Machine-learning estimates, not calculations

P-3m1 Tm2O2S(0001) on Fm-3m Rb2Se(111)
functional: ML-predicted r2SCAN+rVV10
work of separation: 0.25 J/m²

Pm-3m BaSnO3(100) on I4/m Ba2CaWO6(001)
functional: ML-predicted r2SCAN+rVV10
work of separation: 3.09 J/m²

Ni2In3 (01-11) grown on V3B4 (001)
functional: ML-predicted r2SCAN+rVV10
work of separation: 3.8 J/m²

Fe4N (100) grown on MgPdF6 (11-20)
functional: ML-predicted r2SCAN+rVV10
remark: this method failed a lab check: work of separation
work of separation: 4.02 J/m²

PdGe (101) grown on GaPO4 (0001)
functional: ML-predicted r2SCAN+rVV10
remark: this method failed a lab check: work of separation
work of separation: 1.63 J/m²

Ta3AlC2 (0001) grown on Hf3Ge (110)
functional: ML-predicted r2SCAN+rVV10
work of separation: 4.98 J/m²

HfSiS (001) grown on β-W (100)
functional: ML-predicted r2SCAN+rVV10
work of separation: 2.62 J/m²

Ti5Al2C3 (0001) grown on YB12 (111)
functional: ML-predicted r2SCAN+rVV10
work of separation: 8.25 J/m²

ScAl3 (100) grown on CaCl2 (010)
functional: ML-predicted r2SCAN+rVV10
remark: this method failed a lab check: work of separation
work of separation: 0.66 J/m²

MoSi2 (110)/Pd (001) interface
functional: ML-predicted r2SCAN+rVV10
remark: this method has passed no lab check, and failed one on pairs that react
work of separation: 4.25 J/m²

Ti3Se4 (10-10) grown on ferroelectric orthorhombic ZrO2 (110)
functional: ML-predicted r2SCAN+rVV10
remark: this method failed a lab check: work of separation
work of separation: 1.87 J/m²

Al (111) grown on V3Sb (110)
functional: ML-predicted r2SCAN+rVV10
work of separation: 4.71 J/m²

P21/m Ir4Si5(001) on P4/nmm ZrSiS(001)
functional: ML-predicted r2SCAN+rVV10
work of separation: 1.09 J/m²

LiF (110)/Ga (010) interface
functional: ML-predicted r2SCAN+rVV10
remark: this method failed a lab check: a work of adhesion's change between two substrates
work of separation: 0.37 J/m²

Sm (0001) grown on NiSi (111)
functional: ML-predicted r2SCAN+rVV10
work of separation: 3.43 J/m²

Immm Sr2PdO3(001) on Cmcm AgCuS(100)
functional: ML-predicted r2SCAN+rVV10
work of separation: 0.51 J/m²

SiSe2 (010) grown on As2Se3 (010)
functional: ML-predicted r2SCAN+rVV10
work of separation: 0.22 J/m²

Ti (10-10) grown on YCu5 (11-21)
functional: ML-predicted r2SCAN+rVV10
work of separation: 3.68 J/m²

Pb2OClF (010) grown on RuSe2 (100)
functional: ML-predicted r2SCAN+rVV10
work of separation: 0.74 J/m²

Rb2HgO2 (001) grown on Ba3P2O8 (0001)
functional: ML-predicted r2SCAN+rVV10
work of separation: 0.44 J/m²

Zr3Al3C5 (0001) grown on Pd4Se (100)
functional: ML-predicted r2SCAN+rVV10
work of separation: 3.86 J/m²

P63/mmc Hf2S(0001) on Fm-3m ZrB12(111)
functional: ML-predicted r2SCAN+rVV10
work of separation: 6.32 J/m²

PtIn2 (111) grown on MnAl (001)
functional: ML-predicted r2SCAN+rVV10
work of separation: 2.26 J/m²

I4/mmm TiGa3(112) on R-3c Al2O3(11-23)
functional: ML-predicted r2SCAN+rVV10
remark: this method failed a lab check: work of separation
work of separation: 1.33 J/m²

Ti2GaC (0001) grown on Ti2N (110)
functional: ML-predicted r2SCAN+rVV10
work of separation: 3.48 J/m²

KErS2 (0001) grown on SrCN2 (11-20)
functional: ML-predicted r2SCAN+rVV10
work of separation: 0.32 J/m²

Cu2O (110) grown on PtS (101)
functional: ML-predicted r2SCAN+rVV10
work of separation: 1.41 J/m²

Mo3Si (111) grown on Sc5Si3 (0001)
functional: ML-predicted r2SCAN+rVV10
work of separation: 3.53 J/m²

SiC2N4 (100) grown on ZnWO4 (010)
functional: ML-predicted r2SCAN+rVV10
work of separation: 0.82 J/m²

Pnma Nb2C(100) on Pmn21 Ag3AsS4(010)
functional: ML-predicted r2SCAN+rVV10
remark: this method failed a lab check: work of separation
work of separation: 3.01 J/m²

Nb5Se4 (100) grown on Nb5N6 (10-10)
functional: ML-predicted r2SCAN+rVV10
work of separation: 1.37 J/m²

Cmce Ga(001) on Fm-3m Mg2Ge(111)
functional: ML-predicted r2SCAN+rVV10
remark: this method failed a lab check: work of separation
work of separation: 1.17 J/m²